Surrogate-model predictions

Os(0001)/SrMoO4(001) stack / surrogate r2SCAN+rVV10 (remark: this method failed a lab check: a work of adhesion's change between two substrates) / ideal work of separation 0.95 J m⁻²
Pb(100)/ZrGe(001) interface / surrogate r2SCAN+rVV10 / ideal work of separation 1.31 J m⁻²
Fd-3m LaNi2(111) on Pm-3m Fe4N(100) / surrogate r2SCAN+rVV10 / ideal work of separation 2.93 J m⁻²
AlF3(10-14)/PbTe(100) interface / surrogate r2SCAN+rVV10 / ideal work of separation 0.34 J m⁻²
NbC(100)/Bi(0001) interface / surrogate r2SCAN+rVV10 / ideal work of separation 0.7 J m⁻²
Cr(110) on La2SiO5(100) (X1 oxyorthosilicate structure) / surrogate r2SCAN+rVV10 (remark: this method failed a lab check: a work of adhesion's change between two substrates) / ideal work of separation 1.41 J m⁻²
Cu2SnTe3(010)/Ca2PI(0001) interface / surrogate r2SCAN+rVV10 (remark: this method failed a lab check: work of separation) / ideal work of separation 0.17 J m⁻²
TiSi2(010) [Cmcm]/Ti5Se4(110) interface / surrogate r2SCAN+rVV10 / ideal work of separation 2.16 J m⁻²
tetragonal YSi2(103)/FePt(001) interface / surrogate r2SCAN+rVV10 / ideal work of separation 4.96 J m⁻²
Pm-3m ScPd3(110) on I4/mmm Gd2BiO2(101) / surrogate r2SCAN+rVV10 / ideal work of separation 1.88 J m⁻²
TiIr3(111)/YbPd(111) interface / surrogate r2SCAN+rVV10 / ideal work of separation 3.18 J m⁻²
P63/mmc NiSb(10-11) on Fm-3m GeTe(111) / surrogate r2SCAN+rVV10 (remark: this method failed a lab check: work of separation) / ideal work of separation 1.41 J m⁻²